# Values estimated by a neural network for known or invented materials (not first-principles results)

| crystal | symmetry | case | functional | remark | result |
|---|---|---|---|---|---|
| Pm-3m TmTl(110) on Pmn21 Th2CdSiS4(010) | - | - | ML-r2SCAN+rVV10 with HSE06 band edges | this method failed a lab check; 4f levels left out | electron barrier 0.2 eV |
| Co3 Ga2 V3 | R3m | Co/Ga site exchange, charge: 0 | ML-r²SCAN | - | energy to exchange two nearby atoms 0.6 eV |
| Al1 As1 O6 Sr1 | P4_2nm | at T = 300 K | ML-r2SCAN+U | - | isotopically pure lattice thermal conductivity 5 W/(m K) |
| amorphous Ni84Al16 oxide | - | - | ML-r2SCAN+rVV10 | a learned potential made the glass | Young's modulus 112 GPa |
| Ba1 Ge2 N2 | I4/mmm | - | ML-r²SCAN | without LO-TO splitting | highest zone-center phonon frequency 674 cm-1 |
| Ac2 As1 S10 | P2_12_12 | - | ML-r²SCAN | - | electronic permittivity by r2SCAN 5.3 |
| Gd1 N4 Zn3 | P3 | - | ML-r²SCAN | - | estimated band gap 0.0 eV |
| Ga(010) deposited on ScN(001) (rock salt type) | - | - | ML-r2SCAN+rVV10 with HSE06 band edges | - | electron barrier -0.2 eV |
| K4 Mg1 N8 U3 | R-3m | K monovacancy (V(K)) | ML-HSE | further charges may be stable | transition level above valence band (+1/0) 0.3 eV |
| P1 Sc4 Te3 | P2_1/c | - | ML-r²SCAN | - | shear modulus 43 GPa |
| Bi1 S3 Y4 | I4/mmm | (101) facet | an ML model of the study of adsorption in HSE06+D4 (starting from r2SCAN's structures) | - | adsorption energy of F by HSE06+D4 -2.8 eV |
| Te3 Y2 | P2_1/m | - | ML-r2SCAN+rVV10 | - | mean electron effective mass 0.5 m_e |
| Cl6 K1 Sb1 Tl2 | P-42_1m | - | ML-r2SCAN+rVV10 | - | estimated band gap 3.0 eV |
| Ge3 La4 Zn1 | Pmm2 | neutral Zn monovacancy (V(Zn)), Zn-rich limit | ML-r²SCAN | - | formation energy 0.9 eV |
| B1 Lu3 O6 | Cmc2_1 | interstitial H (H(i)), at the defect's most favorable μ limit | ML-r2SCAN with HSE06 band edges | further charges may be stable | formation energy with Fermi level in mid gap 1.5 eV |
| Nb1 Te5 | Cmcm | (041) facet | ML-RPBE | - | adsorption energy of OH by RPBE 0.7 eV |
| K3Zn2NpS6 | C2/m | - | ML-r2SCAN+rVV10 | - | mean electron effective mass 6 m_e |
| amorphous Zr74Al15Ge11 oxide | - | - | ML-r2SCAN+rVV10 | a learned potential made the glass | density 5.1 g/cm³ |
| amorphous tantalum-germanium-arsenic-tellurium (19 at.% Ta, 9 at.% Ge, 16 at.% As and 56 at.% Te) | - | - | ML-r2SCAN+rVV10 | a learned potential made the glass | Young's modulus 28 GPa |
| Hg0.375Cd0.125Mg0.5Te/Cd0.875Mg0.125Se0.25Te0.75 on Zn0.0625Cd0.9375Te(001) | - | - | ML-HSE06 + SOC | this method failed a lab check | electron barrier from the first layer into the second -0.1 eV |
| Au1 Zn6 Zr2 | P-3m1 | - | ML-r2SCAN, quasi-harmonic to first order | - | mean linear thermal expansion at 300 K by r2SCAN 15 10⁻⁶/K |
| C9H13N3O5 | P2_1 | - | ML-r2SCAN+rVV10 | - | bulk modulus 17 GPa |
| amorphous Ag36Si31Ta17Hf16 oxide | - | - | ML-r2SCAN+rVV10 | a learned potential made the glass | Young's modulus 79 GPa |
| a-Ga0.9Mg0.1O1.45/Ga2AsP interface | - | - | ML-r2SCAN with hybrid band edges | a learned potential made the glass; this method failed a lab check | electron barrier -0.4 eV |
| Ba1 Ge4 Se9 | P321 | Se self-interstitial (Se(i)) | ML-HSE | further charges may be stable | transition level above valence band (0/-1) 1.8 eV |
| Ra3ZnSb2O9 | I4/mmm | - | ML-r2SCAN+U | without LO-TO splitting | highest zone-center phonon frequency 686 cm-1 |
| Ni | P6_3/mmc | isolated Mg solute atom | ML-r²SCAN | - | heat of solution from its element 0.0 eV |
| K7 Na1 O8 Se4 Ti4 | P2_13 | - | ML-r2SCAN+rVV10 | - | hole mass 12 m_e |
| La(001) deposited on TiO2(101) (rutile structure) | - | - | ML-r2SCAN+rVV10 with HSE06 band edges | - | electron barrier 0.3 eV |
| In1 Rh3 | P6_3/mmc | (10-12) facet | ML-r²SCAN | - | surface energy 1.7 J/m2 |
| Al1 Si2 | P6_3/mmc | - | ML-r2SCAN, quasi-harmonic to first order | - | mean linear thermal expansion at 300 K by r2SCAN 8 10⁻⁶/K |
| Sr(111) deposited on YVO4(100) (zircon type) | - | - | ML-r2SCAN+rVV10 with HSE06 band edges | - | electron barrier 0.2 eV |